Surrogate-model predictions

According to ML-predicted DFT (r2SCAN), migration of the Cl<sub>As</sub>–V<sub>As</sub> pair in zinc-blende gallium arsenide (No. 216) (3+ charge state) has a migration barrier of 2.43 eV.
At the ML-hybrid DFT (HSE06) level, migration of the Fe<sub>Si</sub>–V<sub>Si</sub> pair in 3C-silicon carbide (No. 216) (2+ charge state) shows a migration barrier of 6.66 eV.
According to ML-predicted DFT (r2SCAN), S interstitial migration in wurtzite gallium nitride (No. 186) (2+ charge state) has a migration barrier of 1.31 eV.
According to ML-predicted hybrid DFT (HSE06), As migration by the vacancy mechanism in BeO (P63mc) (wurtzite, on Be's site, paired with a vacancy of Be, charge +1) has a migration barrier of 3.17 eV.
According to surrogate hybrid DFT (HSE06), Cu interstitial migration in diamond-cubic carbon (No. 227) (1- charge state) has a migration barrier of 2.51 eV.
According to ML-DFT (r2SCAN), Ta interstitial migration in wurtzite aluminum nitride (No. 186) (1+ charge state) has a migration barrier of 1.83 eV.
At the ML-DFT (r2SCAN) level, S interstitial migration in α-quartz germanium dioxide (No. 152) (2- charge state) shows a migration barrier of 0.53 eV.
According to ML-predicted DFT (r2SCAN), migration of the Ag<sub>Ta</sub>–V<sub>Ta</sub> pair in rock-salt tantalum carbide (No. 225) has a migration barrier of 4.37 eV.
At the ML-estimated hybrid DFT (HSE06) level, Ge interstitial migration in rutile tin dioxide (No. 136) (neutral charge state) shows a migration barrier of 0.63 eV.
At the ML-hybrid DFT (HSE06) level, Ge interstitial migration in zinc-blende ZnTe (No. 216) (neutral charge state) shows a migration barrier of 0.6 eV.
According to ML-estimated hybrid DFT (HSE06), Ni interstitial migration in wurtzite zinc oxide (No. 186) (neutral charge state) has a migration barrier of 0.8 eV.
At the ML-estimated DFT (r2SCAN) level, As migration by the vacancy mechanism in Ru (P63/mmc) (hcp, on Ru's site, paired with a vacancy of Ru) shows a migration barrier of 2.05 eV.
According to ML-hybrid DFT (HSE06), As migration by the vacancy mechanism in HfO2 (Pca21) (polar orthorhombic, on O's site, paired with a vacancy of O, charge -1) has a migration barrier of 3.12 eV.
At the ML-estimated hybrid DFT (HSE06) level, Co interstitial migration in ordered zinc-blende GaInAs<sub>2</sub> (No. 115) (2+ charge state) shows a migration barrier of 0.5 eV.
According to estimated DFT (r2SCAN), As interstitial migration in rhombohedral yttrium oxyfluoride (No. 166) (1+ charge state) has a migration barrier of 1.4 eV.
According to ML-DFT (r2SCAN), Co interstitial migration in rhombohedral lithium tantalate (No. 161) (2+ charge state) has a migration barrier of 1.87 eV.